Estimates for ideal, clean interfaces

formula & theory & remark & work of separation [J/m²] \\
\hline
ZnGa2Se4(001) covered by Ti2AlC(0001) & ML-estimated r2SCAN+rVV10 & this method failed a lab check: work of separation & 3.52 \\
Pt(110) covered by Fe3O4(110) & ML-estimated r2SCAN+rVV10 & - & 2.7 \\